ML estimates.

According to ML-DFT-r2SCAN, BaYAu2 (P4/mmm) has an ε2 at 1 eV excluding the intraband (Drude) term of 18.